Estimates, from a fitted model

Room-temperature ML-estimated volume per atom of Pb13Pd6Zr2 (C2/m): 23.0 Å³

For the model, AuB gets an ML-estimated volume per atom of 11.95 Å³.